# Values estimated by a neural network (not simulated directly)

BaYSi$_4$N$_7$ [P6$_3$mc, no. 186] / ML-DFT (r2SCAN) (remark: without LO-TO splitting) / highest zone-center phonon: 1062 cm⁻¹
Ba$_7$SrTa$_4$O$_{18}$ [P1, no. 1] / ML-HSE06, on the structure from r2SCANh / electronic permittivity in HSE06: 3.7
amorphous Hf0.9Nb0.1O2.05 on 4H-SiC / ML-r2SCAN with hybrid band edges (remark: a learned potential made the glass; this method failed a lab check) / electron barrier: 0.5 eV
Rh$_3$Ge$_2$P$_2$ [P2$_1$/c, no. 14] / ML-hybrid DFT (HSE06) / predicted band gap: 0.0 eV